ML estimates for known or invented materials (not calculations)

Formula & Space group & Method & Remark & Highest zone-center phonon [cm⁻¹] \\
\hline
NaLi$_2$CrO$_4$ & I$\bar{4}$2m, #121 & ML-PBEsol+U & without LO-TO splitting & 826 \\
Rb$_2$AlGaO$_4$ & P$\bar{1}$, #2 & ML-r2SCAN & without LO-TO splitting & 858 \\
Ba$_4$La$_3$ScTa$_4$O$_{20}$ & P2, #3 & ML-r2SCAN & without LO-TO splitting & 836 \\
SrCaTi$_2$Al$_4$N$_8$ & P2$_1$, #4 & ML-r2SCAN & without LO-TO splitting & 858 \\
SrLaTaTi2V3O14 & Pc, No. 7 & ML-r2SCAN+U & without LO-TO splitting & 819 \\
copper aluminum disulfide (CuAlS$_2$) & I$\bar{4}$2d, #122 & ML-r2SCAN & without LO-TO splitting & 448 \\
Ga$_3$BSe$_6$ & P31m, #157 & ML-r2SCAN+rVV10 & without LO-TO splitting & 657 \\
Ac$_2$InCoSb$_2$O$_{12}$ & P422, #89 & ML-r2SCAN+U & without LO-TO splitting & 738 \\
NaLaTe$_2$ & I4$_1$/amd, #141 & ML-r2SCAN+rVV10 & without LO-TO splitting & 149 \\
Cr$_2$Fe$_3$Sb$_4$O$_{12}$ & P2$_1$, #4 & ML-r2SCAN & without LO-TO splitting & 729 \\
ZrCr$_2$O$_8$ & C2/c, #15 & ML-HSE06 & without LO-TO splitting & 1088 \\
Cu$_3$VOS$_3$ & R3m, #160 & ML-r2SCAN & without LO-TO splitting & 673 \\
Ra$_{10}$Mn$_6$Fe$_4$Sb$_{10}$O$_5$ & P6$_3$/mmc, #194 & ML-r2SCAN+rVV10 & without LO-TO splitting & 555 \\
MgAgP & I$\bar{4}$c2, #120 & ML-r2SCAN & without LO-TO splitting & 327 \\
Cd$_2$Pb$_2$SeSF$_4$ & Cm, #8 & ML-r2SCAN & without LO-TO splitting & 352 \\
SrTb$_2$NiO$_5$ & Immm, #71 & ML-r2SCAN+U & without LO-TO splitting & 765 \\
AlCrNb$_2$O$_8$ & C2/m, #12 & ML-r2SCAN+U & without LO-TO splitting & 882 \\
SrLaMgCoO$_6$ & C2/c, #15 & ML-r2SCAN+U & without LO-TO splitting & 731 \\
Sn$_3$BeTe$_4$ & P$\bar{1}$, #2 & ML-r2SCAN+rVV10 & without LO-TO splitting & 501 \\
CuGa$_5$Se$_8$ & P$\bar{4}$2m, #111 & ML-r2SCAN+rVV10 & without LO-TO splitting & 282 \\
Rh$_2$Ta$_9$ & P2$_1$/c, #14 & ML-r2SCAN & without LO-TO splitting & 237 \\
Hf$_3$NiFe$_3$As$_4$ & Pm, #6 & ML-r2SCAN & without LO-TO splitting & 286 \\
Rb2La2Ti3O10 & I4/mmm & ML-r2SCAN & without LO-TO splitting & 840 \\
ordered Ga$_{0.5}$Al$_{0.5}$P & Pna2$_1$, #33 & ML-r2SCAN & without LO-TO splitting & 438 \\